A fitted model's guesses for materials that may not exist

Within ML-r2SCAN+rVV10, Sb2TeSe2 (P-3m1) is found to have a m*_DOS,h of 0.51 mₑ. LaY7In9Ni4Pd (P2_1/c) was studied in ML-r²SCAN, where its TD equals 275 K. Within ML-r²SCAN, Ca2Co2ZnAl (Ibam) is found to have an elastic constant C44 of 32.5 GPa. Within ML-r2SCAN+U shifted to the HSE06 gap, Rb2BaU2O7 (I4/mmm) is found to have an ideal solar cell efficiency for a 0.5 μm thick absorber with direct absorption only of 0.0 %. Mg3In4Sn3Pt (P4/mmm) was studied in ML-r²SCAN, where its magnetic moment per atom equals 0.000 μ_B/atom. SrCaTi2O6 (Pmc2_1) was studied in ML-r²SCAN, where its constant-volume specific heat capacity at 298 K equals 0.624 J g⁻¹ K⁻¹. Hf4Fe2CoRh2 (P321) was studied in ML-r²SCAN, where its reflectance (λ = 633 nm) equals 54.1 %. Within ML-r2SCAN shifted to the HSE06 gap, RbMg4As3 (P4/mmm) is found to have a photon energy hν at the 1 per micron onset of direct absorption of 2.26 eV.